Compound, Symmetry, Method, ⟨ε_2^inter⟩ (800–2500 nm)
BaMnN3, Cmcm, ML-r²SCAN, 14.7
HfZnInGa3Ru2, Cmc21, ML-r²SCAN, 26.8